Within ML-r²SCAN+rVV10, non-crystalline Hf₀.₆₁Zr₀.₂₄Al₀.₁₂La₀.₀₃O₁.₉₂₅ (remark: a learned potential made the glass) is found to have an energy of formation from the elements of -3.67 eV atom⁻¹.